{"formula": "stack of two FeI2 monolayers", "xc": "ML-r2SCAN+rVV10", "remark": "this method failed a lab check", "W_sep [J/m²]": 0.216}
{"formula": "amorphous Sb33Sn34Te33", "xc": "ML-DFT (r2SCAN)", "remark": "a learned potential made the glass", "static relative permittivity": 41.7}
{"formula": "Si7Ru4O19", "sg": "C2/m", "case": "at 300 K", "xc": "ML-DFT (r2SCAN)", "lattice thermal conductivity κ_pure of isotopically pure material [W/(m·K)]": 14.7}
{"formula": "Y3Ge6N11", "sg": "P4bm", "xc": "ML-r2SCANh", "remark": "without LO-TO splitting", "ω_max(Γ) [cm-1]": 1001}
{"formula": "Li3Mg4AlAs4P4", "sg": "P21", "case": "(001) surface plane", "xc": "ML-DFT (r2SCAN)", "surface energy per unit area [J/m²]": 0.58}
{"formula": "Mg3Ti4Ga6Ru", "sg": "P-43m", "xc": "ML-DFT (r2SCAN)", "E_f [eV per atom]": -0.33}
{"formula": "GaAs0.5P0.5/GaP on GaAs(001)", "xc": "ML-HSE06 + spin-orbit coupling", "remark": "this method failed a lab check", "band offset VBM(first layer) − VBM(second layer) [eV]": 0.13}
{"formula": "Mg6Ti3Si2Mo5Au6", "sg": "P4mm", "xc": "ML-DFT (r2SCAN)", "bulk resistivity at room temperature [μΩ·cm]": 24.3}
{"formula": "Zr7Ni3", "sg": "P63mc", "xc": "ML-DFT (r2SCAN)", "estimated Eg [eV]": 0.00}
{"formula": "largely disordered Ti3Tl gate on a-HfO2, interfacial oxygen 4.5 nm⁻²", "xc": "ML-DFT (r2SCAN)", "remark": "a learned potential made the glass; this method failed a lab check", "effective work function of the metal on the dielectric [eV]": 3.71}
{"formula": "Ta4NbSi3", "sg": "I4/mcm", "xc": "ML-DFT (r2SCAN)", "E_f [eV per atom]": -0.66}
{"formula": "Y9Co14Cu13Si6", "sg": "P-62m", "xc": "ML-DFT (r2SCAN)", "modulus of rigidity [GPa]": 55}
{"formula": "Si0.03125Ge0.96875/In0.3125Ga0.6875P on GaAs(001)", "xc": "ML-HSE06 + spin-orbit coupling", "remark": "this method failed a lab check", "band offset VBM(first layer) − VBM(second layer) [eV]": 0.93}
{"formula": "amorphous Al–Hf–O–N (21.2 at.% Al, 18 at.% Hf, 46.8 at.% O and 14 at.% N)", "xc": "ML-r2SCAN+rVV10", "remark": "a learned potential made the glass", "volumetric mass density [g/cm3]": 6.71}
{"formula": "monoclinic Ta2O5(111) grown on trigonal SiO2(10-10)", "xc": "ML-r2SCAN+rVV10 with HSE06 band edges", "band offset VBM(film) − VBM(substrate) [eV]": 0.77}
{"formula": "MgCl2·2H2O", "sg": "C2/m", "xc": "ML-r2SCAN+rVV10", "conduction-band effective mass [m0]": 0.42}
{"formula": "BaAu3GaS4", "sg": "P4/nmm", "xc": "ML-DFT (r2SCAN)", "electronic contribution to the dielectric constant from r2SCAN": 6.41}
{"formula": "Fe5Cu4Au", "sg": "P4/m", "case": "(111) surface plane", "xc": "ML-DFT (r2SCAN)", "work function φ [eV]": 4.46}
{"formula": "rhodium metal", "sg": "Fm-3m", "case": "dilute solid solution of tin", "xc": "ML-DFT (r2SCAN)", "solution energy referenced to the solute's elemental chemical potential [eV]": -0.70}
{"formula": "Hf3Te7", "sg": "P-3", "case": "hafnium–tellurium anti-site defect pair, charge: 0", "xc": "ML-DFT (r2SCAN)", "swap energy ΔE_swap for two nearby atoms [eV]": 4.27}
{"formula": "SrAlH5", "sg": "Pna21", "case": "evaluated at temperature T = 300 K", "xc": "ML-DFT (r2SCAN)", "lattice thermal conductivity κ_pure of isotopically pure material [W/(m·K)]": 3.06}
{"formula": "Rb2Nd(BO3)2Cl", "sg": "P21/m", "xc": "ML-hybrid DFT (HSE06)", "high-frequency dielectric constant": 2.55}
{"formula": "CuCrTiTe4", "sg": "Imma", "xc": "ML-DFT (r2SCAN)", "B0 [GPa]": 60}
{"formula": "In(101)/corundum-structured Ga2O3(01−12) interface", "xc": "ML-r2SCAN+rVV10", "remark": "this method failed a lab check", "ideal work of separation [J/m²]": 0.94}
{"formula": "amorphous Ni68Si18La14 oxide", "xc": "ML-DFT (r2SCAN)", "remark": "a learned potential made the glass", "static relative permittivity": 12.7}
{"formula": "Mg3WN4", "sg": "I-42m", "xc": "ML-r2SCAN+rVV10", "estimated Eg [eV]": 3.63}
{"formula": "Si0.75Ge0.25–Si0.8125Ge0.1875 heterointerface on a (001) GaAs substrate", "xc": "ML-HSE06 + spin-orbit coupling", "remark": "this method failed a lab check", "band offset CBM(second layer) − CBM(first layer) [eV]": -0.04}
{"formula": "zircon-type NbBO4(110) on α-SeO2(100)", "xc": "ML-r2SCAN+rVV10", "remark": "this method failed a lab check", "ideal work of separation [J/m²]": 0.50}
{"formula": "Ruddlesden–Popper NaSmTiO4", "sg": "P4/nmm", "xc": "ML-DFT (r2SCAN)", "B0 [GPa]": 127}
{"formula": "single-layer WS2 channel with an a-Be0.9Si0.1O1.1 dielectric", "xc": "ML-r2SCAN with hybrid band edges", "remark": "a learned potential made the glass; this method failed a lab check", "band offset CBM(insulator) − CBM(semiconductor) [eV]": 3.30}
{"formula": "In3AlF6", "sg": "Fm-3m", "xc": "ML-DFT (r2SCAN)", "conduction-band effective mass [m0]": 0.53}
{"formula": "Y4Co19Ir", "sg": "Cmmm", "xc": "ML-DFT (r2SCAN)", "E_f [eV per atom]": -0.11}